The numbers that follow are not calculations or measurements: all are machine-learned estimates of what the specified method would give. Some random noise has been added.

Question: For the TiN(001)/TaN(110) (rock salt structure) interface after the addition of 13.8 atoms/nm² of C (remark: not checked against measurements), what is the relaxed separation work (lower of the values for leaving the impurity on the film or on the substrate) in ML-estimated r2SCAN? Answer: 1.47 J/m².
If ML-estimated r2SCAN is used for the Au(111)/rock salt-type NbN(001) boundary decorated with 12.2 Si atoms per square nanometre (remark: not checked against measurements), the resulting relaxed separation work is 0.95 J/m2.
[ML-estimated r2SCAN] The relaxed interfacial work of separation for the Re(0001)-on-rock salt-type NbN(001) interface carrying N at 5.2 atoms per nm² (remark: not checked against measurements) is 2.3 J/m2.
Applied to an interface holding an amount of N equivalent to 3/4 ML between Mo(110) and rhombohedral perovskite-type LaAlO3(10-14) (remark: not checked against measurements), ML-estimated r2SCAN gives the relaxed work of separation (cost per unit area of detaching the film, with the impurity on the more favourable face) as about 1.2 J/m2.
What does ML-estimated r2SCAN+rVV10 give for the relaxed work of separation (cost per unit area of detaching the film, with the impurity on the more favourable face) of Cu(111) bonded to ilmenite-type ZnTiO3(0001) with a sheet density of 7.5e14 H atoms per cm² in between (remark: this method failed a lab check: a work of adhesion's change between two substrates)? 1.0 J/m².
